The numbers that follow are not calculations or measurements: all are machine-learned estimates of what the specified method would give. Some random noise has been added.

The segregation energy (best interface site versus semiconductor bulk, negative values favour pile-up) for Ga occupying one Ge site in the interfacial region of amorphous Lu2O3/Ge(001) (remark: an idealized interface; a learned potential made the glass), according to ML-predicted r2SCAN, is -0.15 eV.
The ML-predicted r2SCAN value of the segregation energy for an extra W atom between lattice sites sitting between the Cr (bcc) film and the Ge(001) surface (remark: an idealized interface) is about -3.85 eV.
The ML-predicted r2SCAN result for the best-site segregation energy (interface minus semiconductor interior) of the Bi_Si substitutional defect placed at the Os-on-Si(111) interface (remark: an idealized interface) is about -0.8 eV.
For the segregation energy (minimum dopant energy over interface sites minus its energy within the semiconductor) for the Sc_i defect sitting between the HfIr3 film and the Si(001) surface (remark: an idealized interface), the ML-predicted r2SCAN value is about -3.4 eV.
For one Ta atom in an interstitial position at the amorphous Mg0.8Al0.2O1.1/Si(001) interface (remark: an idealized interface; a learned potential made the glass), the interfacial dopant segregation energy expected from ML-predicted r2SCAN is 0.1 eV.
This section concerns interstitial N at the interface of Ga on Si(001) (remark: an idealized interface), whose segregation energy (final minus initial energy as the dopant leaves the semiconductor interior for the best interface site) in ML-predicted r2SCAN is -1.2 eV.
Within the ML-predicted r2SCAN approximation, the segregation energy per dopant atom for the C-on-Si substitution at the buried interface of W-covered Si(001) (remark: an idealized interface) takes the value -0.67 eV.
Within the ML-predicted r2SCAN approximation, the dopant segregation energy (positive if the dopant prefers the semiconductor interior to every interface site) for one Li atom in an interstitial position at the buried interface of Sc3RuC4 (relaxed from COD 4302610)-covered Si(110) (remark: an idealized interface) takes the value -0.5 eV.
Evaluating the dopant segregation energy (best interface site relative to the semiconductor interior, negative if the interface is preferred) for an extra Zr atom between lattice sites at the buried interface of Ti3Cu4-covered Si(110) (remark: an idealized interface) with ML-predicted r2SCAN gives about -2.9 eV.
The ML-predicted r2SCAN value of the segregation energy per dopant atom for the LaSi/Ge(110) heterointerface hosting one Mo atom in an interstitial position (remark: an idealized interface) is -3.12 eV.
The value we adopt for the ML-predicted r2SCAN dopant segregation energy (best interface site relative to the semiconductor interior, negative if the interface is preferred) of an extra Ni atom between lattice sites at the interface of Si(110) with an overlayer of Pb (fcc) (remark: an idealized interface) is -0.97 eV.
Within the ML-predicted r2SCAN approximation, the dopant segregation energy (positive if the dopant prefers the semiconductor interior to every interface site) for a single Hf interstitial located at the Si(001)/Y boundary (remark: an idealized interface) takes the value about -1.94 eV.
Applied to Se occupying one Ge site at the interface that Ge(001) forms with Cd (remark: an idealized interface), ML-predicted r2SCAN gives the segregation energy (best interface site versus semiconductor bulk, negative values favour pile-up) as about -2.6 eV.
